Estimated by a model fitted to DFT

| Formula | Method | Remark | Interfacial work of separation [J m-2] |
|---|---|---|---|
| I-42d ZnSnSb2(101) on I41/amd TbVO4(100) | surrogate r²SCAN+rVV10 | - | 0.6 |
| F-43m GaP(100) deposited on I4/m Ba2CaWO6(110) | surrogate r²SCAN+rVV10 | - | 1.04 |
| R-3m RbHoS2(11-20) deposited on I4/mmm BaO2(001) | surrogate r²SCAN+rVV10 | - | 0.58 |
| I4_1/a BaMoO4(101) deposited on I-42d CuAlTe2(110) | surrogate r²SCAN+rVV10 | - | 0.29 |
| Fm-3m CoSi2(110) deposited on Pm-3m PrCd(111) | surrogate r²SCAN+rVV10 | - | 2.71 |
| Fm-3m InTe(100) deposited on P4_2/m PdS(101) | surrogate r²SCAN+rVV10 | this method failed a lab check: work of separation | 1.03 |
| Pbam Ru5Si3(100) on Pm-3m HoRh(111) | surrogate r²SCAN+rVV10 | - | 4.11 |
| Sr(001) on a baddeleyite-type ZrO2(001) substrate | surrogate r²SCAN+rVV10 | this method failed a lab check: a work of adhesion's change between two substrates | 1.35 |
| I4/mmm Ba2PbO4(001) on Fm-3m Mg2Si(110) | surrogate r²SCAN+rVV10 | - | 1.79 |
| Mo(110) on a Ti5Si3(10−10) substrate | surrogate r²SCAN+rVV10 | this method has passed no lab check, and failed one on pairs that react | 4.61 |
| F-43m ZnTe(110) deposited on Pmmm KAuO2(010) | surrogate r²SCAN+rVV10 | - | 0.27 |
| P4/mmm FePt(001) on C2/c Cu6Sn5(001) | surrogate r²SCAN+rVV10 | - | 3.4 |
| P-3m1 Zr5Te6(10-10) deposited on Pm-3n Mo3Ge(111) | surrogate r²SCAN+rVV10 | - | 2.71 |
| I4_1/amd LuPO4(100) deposited on Fm-3m KBr(110) | surrogate r²SCAN+rVV10 | - | 0.46 |
| Pm-3m PrHg(110) deposited on Cmcm ScGe(001) | surrogate r²SCAN+rVV10 | - | 1.72 |
| Fd-3m Bi2Ru2O7(111) on R-3m Bi(0001) | surrogate r²SCAN+rVV10 | - | 0.64 |
| P6_3/mmc Pm(0001) deposited on Im-3m K(111) | surrogate r²SCAN+rVV10 | - | 0.61 |
| Pm-3m TbMg(100) deposited on Imm2 Cu2GeTe3(101) | surrogate r²SCAN+rVV10 | - | 2.46 |
| P6_3/mmc Hf(10-10) deposited on Pnnm In4Se3(100) | surrogate r²SCAN+rVV10 | this method failed a lab check: work of separation | 2.7 |
| P6_3/mcm Y5Si3(10-10) deposited on Pnma YF3(010) | surrogate r²SCAN+rVV10 | this method failed a lab check: work of separation | 1.16 |
| P4/mmm CuAu(001) deposited on Pm-3m PrB6(111) | surrogate r²SCAN+rVV10 | - | 2.5 |
| Cd(0001) on GeO2(101) (rutile structure) | surrogate r²SCAN+rVV10 | this method failed a lab check: a work of adhesion's change between two substrates | 0.8 |
| P-3m1 Sc2C(0001) on P-6m2 TaN(10-10) | surrogate r²SCAN+rVV10 | - | 3.9 |
| Fd-3m LiZn(110) deposited on P6_3/mmc AgAlO2(10-10) | surrogate r²SCAN+rVV10 | this method failed a lab check: work of separation | 1.75 |